Machine-learning estimates for materials that may not exist (not calculations)

When Cu2Ru3 in I4/mmm is calculated with ML-r2SCAN meta-GGA, the lead of parallel spins over the best other order is 0 meV per magnetic atom.
When RhBi8Sn8Ni47 in P-1 is calculated with ML-r2SCAN meta-GGA, the lead of parallel spins over the best other order is 0 meV per magnetic atom.
When Zn3Ag4Ni in I4/mmm is calculated with ML-r2SCAN meta-GGA, the lead of parallel spins over the best other order is -1 meV per magnetic atom.
When Ni6Co2S9 in P-31m is calculated with ML-HSE06 hybrid DFT, the lead of parallel spins over the best other order is -65 meV per magnetic atom.
We ran ML-r²SCAN+U on Pb3Mn3U2Ba12O25 in Pm-3m and found that its lead of parallel spins over the best other order is -5 meV per magnetic atom.
When Ag3Fe15Al4Mn2 in P4/mmm is calculated with ML-r2SCAN meta-GGA, the lead of parallel spins over the best other order is 2 meV per magnetic atom.
When Ni2Bi4P4Pt5 in P-3m1 is calculated with ML-r²SCAN+rVV10, the lead of parallel spins over the best other order is 0 meV per magnetic atom.
We ran ML-r²SCAN+U on MoFeYBaO6 in P2_1/m and found that its lead of parallel spins over the best other order is -107 meV per magnetic atom.
When NiMg3Y4 in Im-3m is calculated with ML-r2SCAN meta-GGA, the lead of parallel spins over the best other order is 0 meV per magnetic atom.
We ran ML-r²SCAN+U on MgFe2As2O10H2 in P2_1/c and found that its lead of parallel spins over the best other order is -47 meV per magnetic atom.
When Fe4Cu3AgO12 in R3 is calculated with ML-r²SCAN+U, the lead of parallel spins over the best other order is -97 meV per magnetic atom.
When MnCdGeO4 in Imma is calculated with ML-r²SCAN+U, the lead of parallel spins over the best other order is -16 meV per magnetic atom.